Estimated by a model fitted to DFT

P4/mmm Ba2Nb5O9(001) on Fm-3m NaCl(100) by ML-r2SCAN+rVV10 (remark: this method failed a lab check: work of separation) => work of separation 0.53 J/m^2
CuAlSe2(110) (I-42d)/BaMg2P2(0001) (P-3m1) by ML-r2SCAN+rVV10 => work of separation 0.83 J/m^2
Fm-3m DyH2(110) on Fm-3m Cs2TeCl6(110) by ML-r2SCAN+rVV10 (remark: this method failed a lab check: work of separation) => work of separation 1.4 J/m^2
NiAl(110) coating on Zr-terminated 211 MAX-type Zr2SnC(0001) by ML-r2SCAN+rVV10 (remark: this method has passed no lab check, and failed one on pairs that react) => work of separation 3.89 J/m^2
HfRu(110) (Pm-3m)/TiO2(110) (P4_2/mnm) by ML-r2SCAN+rVV10 (remark: this method failed a lab check: work of separation) => work of separation 2.7 J/m^2
SiC2N4(110) (Pn-3m)/OsSi(110) (P2_13) by ML-r2SCAN+rVV10 => work of separation 1.12 J/m^2
BaNbO3(100) (Pm-3m)/Ba2Nb5O9(001) (P4/mmm) by ML-r2SCAN+rVV10 => work of separation 2.87 J/m^2
Fm-3m Cu(110) on R-3m NaInSe2(10-14) by ML-r2SCAN+rVV10 (remark: this method failed a lab check: work of separation) => work of separation 1.17 J/m^2
P63/mmc Ti3Al(0001) on Fm-3m Co2FeAl(110) by ML-r2SCAN+rVV10 => work of separation 4.59 J/m^2
YAg(110) (Pm-3m)/VB(010) (Cmcm) by ML-r2SCAN+rVV10 => work of separation 3.3 J/m^2
MnPd(101) (P4/mmm)/TlF(001) (Pbcm) by ML-r2SCAN+rVV10 (remark: this method failed a lab check: work of separation) => work of separation 0.95 J/m^2
ZrTe5(010) (Cmcm)/MgPd(111) (Pm-3m) by ML-r2SCAN+rVV10 => work of separation 1.19 J/m^2